Predictions of a model fitted to DFT for real and hypothetical materials (not calculations)

Compound	Symmetry	Theory	Conduction-band effective mass [m_0]
Ag4O6OsSn	C2, #5	ML-r²SCAN	1.1
BeMnO6Si2	C2/c, #15	ML-r2SCAN+U	0.5
CuMgP2Y	P3m1, #156	ML-r²SCAN	0.5
Br5NbRb2Se	I4mm, #107	ML-r2SCAN+rVV10	1.3
Cl7KNa2Sn2	I4/mmm, #139	ML-r2SCAN+rVV10	0.4
As2Ca11GeS10	P1, #1	ML-r2SCAN+rVV10	0.6
Cr5Ga5O18Zn3	Cmcm, #63	ML-r2SCAN+U	0.9
BiSe3Si	R-3, #148	ML-r2SCAN+rVV10	0.19
CoCrO6Y	P-31m, #162	ML-r2SCAN+U	3
O14Si4SrTa2	Cmm2, #35	ML-r²SCAN	2.5
NiP2O6	P-31m	ML-r2SCAN+U	13
DyTa3Mn3CoO15	Pnma	ML-r²SCAN	3